# Learned estimates of DFT results for possibly hypothetical materials (not first-principles results)

Task: estimate the ML-r²SCAN+U and HSE06 result for Sr3InRhO6 (R-3c).
Answer: static ε_r 12.2

Q: What does ML-r²SCANh give for CdMg2S3 (Cc)?
A: The static ε_r is 6.9.

Q: What does ML-DFT-r2SCAN give for Y5Ga10As3P6Se3S6 (C2)?
A: The static ε_r is 13.9.

Q: What does ML-DFT-HSE06 give for MgTiO3 (R-3)?
A: The static ε_r is 17.6.

Task: estimate the ML-r²SCAN and r²SCAN+rVV10 result for Tl4Zn2SiSnTe8 (P-1).
Answer: static ε_r 23.7

Q: What does ML-r²SCAN0 give for CsTlP2S6 (Imm2)?
A: The static ε_r is 8.6.

Task: estimate the ML-DFT-r2SCAN result for LaSiAs13IrOs3Au (P-1).
Answer: static ε_r 38.6

Task: estimate the ML-DFT-r2SCAN result for MgZrNi2Bi2 (I-42d).
Answer: static ε_r 29.5

Task: estimate the ML-HSEsol result for Rb2ScNbCuB3S10 (R3m).
Answer: static ε_r 8.2

Q: What does ML-r²SCANh give for BeZn7Cd17Hg14Se39 (P-1)?
A: The static ε_r is 13.2.

Q: What does ML-r²SCAN and r²SCAN+rVV10 give for Cd4ZnTe5 (R3m)?
A: The static ε_r is 10.4.

Task: estimate the ML-r²SCAN+U result for Ga2InV3O12 (C2/m).
Answer: static ε_r 24.2